All results below come from a machine-learned surrogate that estimates what the named method would give; none is a calculation or measurement. Some random noise has been added.

We consider the Al_Si substitutional defect at the interface that Si(110) forms with Ag (remark: an idealized interface), for which the surrogate r2SCAN bulk-to-interface transfer energy (dopant energy at the best interface site minus that in the semiconductor) is -1.22 eV.
Here the segregation energy per dopant atom for substitutional Be in the interfacial region of V/SiGe(001) (remark: an idealized interface) is given by surrogate r2SCAN as -1.08 eV.
Checked the surrogate r2SCAN relaxed separation energy per unit area for the Ru(0001)/TiO2(110) (rutile structure) stack with 2.6 atoms of Al per square nanometre between the layers (remark: not checked against measurements) and got about 1.20 J/m2.
Based on surrogate HSE06, the trapping energy (energy released when the neutral cluster binds one more neutral interstitial) for the W interstitial held at the vacancy-dopant cluster C4V in Ge (Fd-3m) is estimated at 5.09 eV.
The relaxed interfacial work of separation for the Pt3Sn(111)/MgF2(101) (rutile structure) boundary decorated with 3.0 atoms of Cr per square nanometre (remark: this method failed a lab check: a work of adhesion's change between two substrates), according to surrogate r2SCAN+rVV10, is about 0.80 J/m².
Q: What is the surrogate HSE06 defect binding energy (pair and separate parts all uncharged, positive means bound) for the nearest-neighbour pair of a single Be atom replacing Si and the As_Si substitutional defect in SiGe (F-43m)? A: 1.5 eV.
If surrogate HSE06 is used for one Nb atom in an interstitial position bound to a monovacancy with two Sb substituted in its first shell in Si (Fd-3m), the resulting incremental binding energy (separate cluster and interstitial minus the combined complex, all neutral) is 2.6 eV.
Q: What is the surrogate r2SCAN work of separation for In(101) on Al2O3(0001) (corundum structure) with 8.9 atoms/nm² of N between them (remark: not checked against measurements)? A: 1.0 J/m².
We report the surrogate HSE06 full dissociation energy (cost of separating the cluster into a vacancy and individual dopants, all neutral) for a vacancy whose nearest neighbours include two Al and two S in silicon as 7.1 eV.
In the case of W(110) in contact with Ta-ended TaN(0001) (tungsten carbide structure) across an interface containing a sheet density of 2.1e14 S atoms per cm² (remark: not checked against measurements), the work of separation from surrogate r2SCAN is about 4.49 J/m2.
Density functional theory with surrogate HSE06 puts the pair stabilization energy (energy saved by combining two neutral defects into a neutral complex) for the N_i defect paired with one Au atom in place of a host Mo atom at nearest-neighbour distance in MoS2 (P63/mmc) at about 1.6 eV.
In the case of the Co_Ge substitutional defect immediately neighbouring an extra Zr atom between lattice sites in SiGe, ordered as zinc blende (the real alloy is random) (remark: all defects neutral), the pair binding energy from surrogate HSE06 is 2.33 eV.
We report the surrogate HSE06 pair binding energy (neutral charge states, negative if unbound) for a defect pair in rhombohedral LaAlO3 with the Sn-on-Al substitution next to the Cu_Al substitutional defect as 3.91 eV.
The neutral-pair binding energy (positive when the pair is more stable than its separate neutral parts) for the Te-on-O substitution directly beside the N-on-O substitution in quartz-type GeO2, according to surrogate HSE06, is 0.6 eV.
